formula & space group & case & method & percentage contribution of four-phonon processes to the scattering of heat-carrying phonons \\
\hline
Sr2AlB3O8 & C2/c & T/K = 300 & ML-DFT (r2SCAN) & 7 \\
gold lanthanum vanadium oxide (AuLa2VO6) & C2/c & T/K = 300 & ML-r2SCAN+U & 11 \\